Estimated by a model fitted to DFT

* wurtzite AlN (space group P63mc), Al on N's site next to Y on Al's site: ML-HSE06 (remark: shallow levels aren't counted) (+/0) level relative to the valence band maximum 3.33 eV
* ZrHfO₄ (space group Pc), (Cd_{Zr}–Ge_{Hf}) defect complex, an ordered alloy: ML-estimated HSE06 (remark: shallow levels aren't counted) (+/0) level relative to the valence band maximum 0.63 eV
* MgO (space group Fm-3m), K on Mg's site next to Zn on Mg's site: ML-estimated HSE06 (remark: shallow levels aren't counted) (+/0) level relative to the valence band maximum 0.56 eV
* corundum (Al₂O₃), (Be_{Al}–Li_{Al}) defect complex: estimated HSE06 (remark: shallow levels aren't counted) (+/0) level relative to the valence band maximum 0.87 eV
* α-quartz SiO₂ (space group P3₂21), (N_{O}–Cuᵢ) defect complex: estimated HSE06 (remark: shallow levels aren't counted) (+/0) level relative to the valence band maximum 3.06 eV
* h-BN (space group P63/mmc), Hf on B's site next to interstitial Be: ML-estimated HSE06 (remark: shallow levels aren't counted) (+/-) level relative to the valence band maximum 4.62 eV
* alpha-quartz GeO₂ (space group P3₁21), (B_{Ge}–Sr_{Ge}) defect complex: estimated HSE06 (remark: shallow levels aren't counted) (0/-) level relative to the valence band maximum 2.01 eV
* CaF₂ (space group Fm-3m), (Hf_{Ca}–Ta_{Ca}) defect complex: ML-HSE06 (remark: shallow levels aren't counted) (0/-) level relative to the valence band maximum 8.28 eV
* rutile SnO₂, (I_{O}–Lu_{Sn}) defect complex: ML-HSE06 (remark: shallow levels aren't counted) (+/0) level relative to the valence band maximum 0.98 eV
* baddeleyite (ZrO₂), (N_{O}–O_{Zr}) defect complex: ML-HSE06 (remark: shallow levels aren't counted) (3-/4-) level relative to the valence band maximum 4.61 eV
* polar orthorhombic HfO₂ (space group Pca2₁), (N_{O}–V_{O}) defect complex: ML-predicted HSE06 (remark: shallow levels aren't counted) (3+/+) level relative to the valence band maximum 1.64 eV
* GaAs, (Si_{Ga}–W_{Ga}) defect complex: ML-HSE06 (remark: shallow levels aren't counted) (+/0) level relative to the valence band maximum 1.02 eV